* monoclinic Ru₃Ca₂S₈ in No. 12: ML-HSE06 hybrid DFT real part of the refractive index 3.12
* orthorhombic InPt₅Sc₁₂ in No. 71: ML-r2SCAN meta-GGA interband ε2 at 2 eV 17.7
* Al₀.₀₆₂₅Ga₀.₉₃₇₅As₀.₅Sb₀.₅/Ga₀.₃₇₅Al₀.₆₂₅As heterostructure, pseudomorphic on In₀.₅₆₂₅Al₀.₄₃₇₅P(001): ML-HSE06 with spin–orbit coupling estimated bandgap of Al₀.₀₆₂₅Ga₀.₉₃₇₅As₀.₅Sb₀.₅ 0.91 eV
* Fr4RbI5 in R-3m: ML-r2SCAN+rVV10 shifted to the HSE06 gap optical absorption coefficient for vertical transitions at a wavelength of 589 nm 0.0 per μm
* LaPO4 in I41/amd: ML-r2SCAN with spin–orbit coupling conduction-band spin-splitting coefficient α 0.0000 eV Å
* La2CaSi6 in P6/mmm: ML-r2SCAN meta-GGA interband ε2 at 1.5 eV 21.4
* orthorhombic CaLaO₄Al in No. 62: ML-r2SCAN meta-GGA vibrational Helmholtz free energy at 100 K 63.5 meV/atom
* Cu3ZnTe4 in Cm: ML-r2SCAN meta-GGA abs. cross section per particle volume (small sphere in water, 400–700 nm) 17.1 μm²/μm³
* tetragonal RhNiSr₂O₆ in No. 87: ML-r2SCAN+U and PBEsol+U sum of infrared (IR) band intensities 11526 km/mol
* CaCoTeO6 in Cc: ML-r2SCAN+U TD derived from the average phonon frequency 774 K
* tetragonal VOAl in No. 107: ML-r2SCAN meta-GGA vt 4.77 km/s
* tetragonal AgK₅I₄ in No. 139: ML-r2SCAN+rVV10 shifted to the HSE06 gap direct absorption onset at α = 10 μm⁻¹ 2.77 eV
* Hf20CoNi3Sn6Pd in Pmmm: ML-r2SCAN meta-GGA estimated SOC-corrected band gap 0.00 eV
* orthorhombic Sr₂₀Ra₃Ba₂S₂₅ in No. 26: ML-r2SCAN+rVV10 vibrational Helmholtz free energy at 600 K -171 meV/atom
* Ge/MgTe heterostructure, pseudomorphic on Si(001): ML-HSE06 with spin–orbit coupling estimated bandgap of Ge 0.57 eV
* orthorhombic Yb₃Al₆SiNi₉Pt₅ in No. 74: ML-r2SCAN meta-GGA cohesion energy 5.03 eV atom⁻¹
* tetragonal RhCdAgF₆ in No. 107, neutral fluorine vacancy (VF), F-rich: ML-r2SCAN meta-GGA net moment change 0.97 μB
* monoclinic PuTl₄S₄ in No. 12: ML-r2SCAN+rVV10 and r2SCAN Fröhlich α (holes) 1.68
* rhombohedral Ag₂CuZn₂₄Al₆ in No. 160: ML-r2SCAN meta-GGA ⟨ε2^inter⟩ (800–2500 nm) 87.7
* monoclinic SnLa₂Ag₂S₆ in No. 12: ML-r2SCAN with spin–orbit coupling CB spin splitting 0.0 meV
* rhombohedral Zr₃Ru₁₇W₂ in No. 166: ML-r2SCAN meta-GGA Poisson coefficient 0.322
* tetragonal RhMnYSi₂ in No. 119: ML-r2SCAN meta-GGA Poisson coefficient 0.244
* Ga₀.₈₇₅In₀.₁₂₅As/Zn₀.₅Hg₀.₅S heterostructure, pseudomorphic on GaAs(001): ML-HSE06 with spin–orbit coupling estimated bandgap of In₀.₁₂₅Ga₀.₈₇₅As 1.12 eV
* cubic Cs (110) grown on tetragonal Nb₄O₅ (100): ML-r2SCAN+rVV10 shortest interatomic distance across the interface 2.78 Å